All results below come from a machine-learned surrogate that estimates what the named method would give; none is a calculation or measurement. Some random noise has been added.

Estimated segregation energy (energy change on moving the dopant from inside the semiconductor to its most stable interface site) for the Ti2AlN (MAX phase)/Si(110) heterointerface hosting one Fe atom in an interstitial position (remark: an idealized interface) (ML-estimated r2SCAN): -2.9 eV.
For the Ag interstitial at the interface of Si(110) with an overlayer of V3Sn (remark: an idealized interface), the ML-estimated r2SCAN interfacial segregation energy (energy at the preferred interface site, taking the semiconductor interior as zero) is -2.3 eV.
The ML-estimated r2SCAN minimum segregation energy (interface minus semiconductor interior, at the most favourable site) for an extra Ti atom between lattice sites placed at the Pb-on-Si(001) interface (remark: an idealized interface) is about -0.8 eV.
System: the Mo3Si/Si(110) interface with a single Cl interstitial (remark: an idealized interface); functional: ML-estimated r2SCAN; segregation energy (minimum dopant energy over interface sites minus its energy within the semiconductor): -3.2 eV.
The value we adopt for the ML-estimated r2SCAN segregation energy (dopant energy at the best interface site minus that inside the semiconductor) of the Pd/Si(110) interface with C at a site normally held by Si (remark: an idealized interface) is -1.2 eV.
Q: What is the ML-estimated r2SCAN best-site segregation energy for the TaSi2 (CrSi2 type)/Ge(111) interface with the S_Ge substitutional defect (remark: an idealized interface)? A: -2.18 eV.
The ML-estimated r2SCAN result for the interface segregation energy (lowest-energy interface site minus semiconductor bulk site) of a-Lu2O3 on Ge(001) with Sn occupying one Ge site at the interface (remark: an idealized interface; a learned potential made the glass) is -0.4 eV.
For the segregation energy per atom (most stable interface position minus a position inside the semiconductor) of vanadium at an interstitial site at the interface of Be on SiGe(001) (remark: an idealized interface), ML-estimated r2SCAN yields -1.9 eV.
ML-estimated r2SCAN segregation energy (minimum dopant energy over interface sites minus its energy within the semiconductor) for a single Zn interstitial sitting between the Hf5Si3 film and the Ge(001) surface (remark: an idealized interface): about -2.4 eV.
Here the interface segregation energy (lowest-energy interface site minus semiconductor bulk site) for the CuAl/Si(001) interface with the Zr_i defect (remark: an idealized interface) is given by ML-estimated r2SCAN as about -2.5 eV.
The ML-estimated r2SCAN interfacial segregation energy (energy at the preferred interface site, taking the semiconductor interior as zero) for Al on the Ge sublattice in the interfacial region of ZrGe (FeB type)/Ge(001) (remark: an idealized interface) is -0.4 eV.
ML-estimated r2SCAN puts the segregation energy (dopant energy at the best interface site minus that inside the semiconductor) for an extra S atom between lattice sites sitting between the Zr2Si film and the SiGe(110) surface (remark: an idealized interface) at -2.84 eV.
For the Mn interstitial at the boundary between Si(001) and a film of W (remark: an idealized interface), the ML-estimated r2SCAN segregation energy (negative when the best interface site is more stable than a site inside the semiconductor) is -2.59 eV.
Question: For an interstitial vanadium atom at the interface that Si(110) forms with Zn (remark: an idealized interface), what is the minimum segregation energy (interface minus semiconductor interior, at the most favourable site) in ML-estimated r2SCAN? Answer: about -1.5 eV.
Applied to a single Co interstitial where YGe meets SiGe(110) (remark: an idealized interface), ML-estimated r2SCAN gives the dopant segregation energy as -1.5 eV.
Density functional theory with ML-estimated r2SCAN puts the interfacial dopant segregation energy for Sn on a host lattice site placed at the TiIr-on-Si(110) interface (remark: an idealized interface) at -0.4 eV.
We consider an interstitial O atom at the WGe2/Si(111) interface (remark: an idealized interface), for which the ML-estimated r2SCAN segregation energy (dopant energy at the best interface site minus that inside the semiconductor) is 0.16 eV.
For an interface between Sc and SiGe(110) containing a single Zn interstitial (remark: an idealized interface), the best-site segregation energy (interface minus semiconductor interior) expected from ML-estimated r2SCAN is -2.92 eV.
